Estimates, from a fitted model

For each compound: ML-estimated band gap [electronvolts]; ML-estimated shear modulus μ [GPa]; ML-estimated melting point T_m [K]; ML-estimated Young's modulus [GPa]; ML-estimated thermal conductivity [W/(cm K)]
KNa<sub>2</sub>AlO<sub>3</sub>, 4.7 27 1289 71 0.0197
TlKTe<sub>2</sub>, 0.8 10 840 25 0.0063
La<sub>3</sub>AlCuSe<sub>7</sub>, 2.0 28 1498 73 0.0082
La8Bi2Se15, 1.0 31 1707 79 0.0072
Cs<sub>4</sub>NaCd<sub>2</sub>AuCl<sub>12</sub>, 2.3 9 731 23 0.0058
Rb<sub>2</sub>SiB<sub>4</sub>O<sub>9</sub>, 6.9 35 1192 80 0.0224
PbS<sub>0.2</sub>O<sub>0.8</sub>, 1.7 15 1057 38 0.0185
SbB<sub>6</sub>, 2.9 150 2145 350 0.477
Cs<sub>0.1</sub>Na<sub>0.9</sub>Cr<sub>2</sub>S<sub>5</sub>, 1.1 27 1287 67 0.0251
Ti<sub>0.99</sub>Al<sub>0.01</sub>O<sub>2</sub>, 3.2 100 2064 270 0.073
Ca<sub>2</sub>GaClO<sub>3</sub>, 4.8 45 1683 120 0.0384
NaGaS<sub>2</sub>, 3.6 15 1167 39 0.0350
BaSm2Se4, 2.1 27 1815 68 0.0123
Dy<sub>2</sub>MgS<sub>4</sub>, 3.1 25 1854 67 0.0283
Sr2Ge0.5Si0.5O4, 5.4 50 2022 120 0.0185
CsCa2Sb3O10, 3.8 63 1727 160 0.0230